Surrogate-model predictions

Calculations on P63/mmc TiSe(10-10) on I4/mmm TiAl3(112) with estimated r²SCAN+rVV10 yield a work of interfacial separation of 1.51 J/m2.
Calculations on Pm-3m VRh3(110) on Pnma Ir2Si(010) with estimated r²SCAN+rVV10 yield a work of interfacial separation of 4.93 J/m2.
With estimated r²SCAN+rVV10, we obtain for a film of tetragonal Ir₃Si(101) on orthorhombic BaCO₃(100) (remark: this method failed a lab check: work of separation) a work of interfacial separation of 0.89 J/m2.
With estimated r²SCAN+rVV10, we obtain for a film of tetragonal PdHg(101) on monoclinic In₂Ge₂O₇(111) (remark: this method failed a lab check: work of separation) a work of interfacial separation of 0.98 J/m2.
With estimated r²SCAN+rVV10, we obtain for a film of tetragonal InGaSb₂(001) [zincblende (100)] on TiO₂(100) [P4₂/mnm] a work of interfacial separation of 0.54 J/m2.
With estimated r²SCAN+rVV10, we obtain for a film of cubic RuAl(111) on tetragonal Pd₄S(110) a work of interfacial separation of 4.57 J/m2.
With estimated r²SCAN+rVV10, we obtain for a film of tetragonal AgYTe₂(100) on rhombohedral BaGeF₆(01-12) a work of interfacial separation of 0.7 J/m2.
Calculations on a film of rhombohedral NaN₃(01-12) on cubic BaTe(100) with estimated r²SCAN+rVV10 yield a work of interfacial separation of 0.37 J/m2.